Output of a DFT surrogate for possibly hypothetical materials:

With ML-RPBE, we obtain for MgBi2LaO4Br2 (010) [No. 66] a RPBE adsorption energy of O of 0.9 eV.
Calculations on Ca3B2N4 [P212121] (at 300 K) with ML-r²SCAN yield a phonon thermal conductivity of the isotopically pure crystal of 2.2 W/m-K.
Calculations on the cubic KZnF3(100)/cubic SrSe(100) interface with ML-r2SCAN+rVV10 (remark: this method failed a lab check) yield a W_sep of 1.1 J/m².
With ML-r2SCAN+rVV10, we obtain for ZrBi2O4S [No. 123] a formation energy of -2.1 eV per atom.
Calculations on cubic LaPd3(111) on a trigonal BaMg2P2(0001) substrate with ML-r2SCAN+rVV10 with HSE06 band edges (remark: this method failed a lab check) yield an n-type SBH of 0.5 eV.
With ML-r2SCAN+rVV10, we obtain for GeAs2Te4 (111) [No. 125] a surface energy of 0.3 J/m².
With ML-r²SCAN, we obtain for Pd6SrP2 (201) [No. 205] a r²SCAN adsorption energy of O of -0.1 eV.
Calculations on CuHoN [No. 186] with ML-r²SCAN yield a resistivity ρ at 300 K of 27 micro-ohm cm.
With ML-r2SCAN+U, we obtain for CoTi6U2O16 [No. 155] an average electron effective mass of 7 m0.
With ML-r²SCAN, we obtain for IrZnCuO4 (001) [No. 74] a surface energy of 1.3 J/m².
Calculations on a pair of Co_Zr and Zr_Co antisite defects in AuCoZr2 [No. 38] (charge: 0) with ML-r²SCAN yield a total energy change on exchanging the positions of two nearby atoms of 2.3 eV.
Calculations on a PdTe2 contact to WSSe monolayer (Se side down) with ML-r2SCAN+rVV10 with HSE06 band edges (remark: this method failed a lab check) yield an n-type SBH of 1.4 eV.
With ML-r2SCAN+rVV10 with HSE06 band edges, we obtain for Zn(0001) on ZnGa2O4(001) (spinel structure) an n-type SBH of 0.8 eV.
Calculations on Zr–Ti–Sc–O glass (19.3 at.% Zr, 11.8 at.% Ti, 2.7 at.% Sc and 66.2 at.% O) with ML-r²SCAN (remark: a learned potential made the glass) yield a static dielectric constant of 25.
With an ML model of a dielectric-dependent hybrid with spin–orbit coupling, we obtain for a KNbO3/PbSnO3 heterostructure, coherently strained to (001)-oriented SrTiO3 (remark: this method failed a lab check) a conduction band discontinuity ΔE_c (positive if higher in PbSnO3) of 0.8 eV.
With ML-r2SCAN+rVV10, we obtain for an IrO2(110) contact to MoS2 monolayer an energy per unit area to separate the interface into unrelaxed slabs of 0.5 J/m².
With ML-r2SCAN with HSE06 band edges, we obtain for a RuGa/GaN(0001) stack (remark: this method failed a lab check) an n-type SBH of 1.0 eV.
With ML-DD-RSH-CAM, we obtain for the F_S defect in lead sulfide [No. 225] (remark: further charges may be stable) a (+/0) donor level above the valence band of 0.7 eV.
Calculations on In0.875Ga0.125P/In0.125Al0.6875Ga0.1875As0.6875Sb0.3125 on InP(110) with ML-HSE06 with spin–orbit coupling (remark: this method failed a lab check) yield a conduction band discontinuity ΔE_c (positive if higher in In0.125Al0.6875Ga0.1875As0.6875Sb0.3125) of 0.7 eV.
With ML-r2SCAN+rVV10, we obtain for Mg–Al–O glass (39.8 at.% Mg, 8.2 at.% Al and 52 at.% O) (remark: a learned potential made the glass) a tensile modulus of 127 GPa.
Calculations on U3PbCs4O12 [No. 229] with ML-r²SCAN yield an electronic dielectric constant of 4.8.
Calculations on a Ru/GaN(10-10) stack with ML-r2SCAN with HSE06 band edges (remark: this method failed a lab check) yield an n-type SBH of 1.3 eV.
With ML-r2SCAN with HSE06 band edges, we obtain for Sb on Se's site in LaCuSe2 [P21/c] (remark: further charges may be stable) a (0/-) acceptor level above the valence band of 0.4 eV.
Calculations on an Al0.4375Ga0.5625As/In0.875Al0.125P heterostructure, coherently strained to (110)-oriented Ge with ML-HSE06 with spin–orbit coupling (remark: this method failed a lab check) yield a conduction band discontinuity ΔE_c (positive if higher in In0.875Al0.125P) of -0.3 eV.
With ML-r²SCAN, we obtain for Mg in dilute solid solution in body-centered cubic niobium a solution energy relative to the elemental solute of 0.7 eV.
With ML-r2SCAN with HSE06 band edges, we obtain for the Li_Ba defect in TaMgLaBaO6 [No. 7] (in the growth that favours it most) (remark: further charges may be stable) a defect formation energy E^f for a mid-gap Fermi level of 0.4 eV.
With ML-r²SCAN, we obtain for Nb2Ba3O7 [No. 139] a resistivity ρ at 300 K of 21 micro-ohm cm.
Calculations on AgCuHgBeBr6 [C2] with ML-r2SCANh yield a predicted E_g of 1.9 eV.
With ML-r²SCAN, we obtain for La3AlRh3 [Cmcm] a predicted E_g of 0.0 eV.
Calculations on MgBa2N2 [No. 139] with ML-HSE06, on the structure from B3LYP yield an ε_∞ (HSE06) of 6.0.
With ML-r2SCAN+rVV10, we obtain for Al–Te–Si–B–O glass (17.7 at.% Al, 10 at.% Te, 5.5 at.% Si, 3.7 at.% B and 63.1 at.% O) (remark: a learned potential made the glass) a density of 3.7 g/cc.
With an ML model of the study of a defect (r2SCAN+rVV10, against HSE06's band edges), we obtain for the H_i defect in Ca4Sb2O [No. 139] (remark: further charges may be stable) a defect formation energy E_f (E_F at midgap, most favorable chemical potentials) of 1.4 eV.